# Properties predicted by machine learning for real and hypothetical materials

crystal; space group; functional; E_vac − EF [eV]
Ba₃Rh (151) surface; Cmcm; ML-r²SCAN; 2.26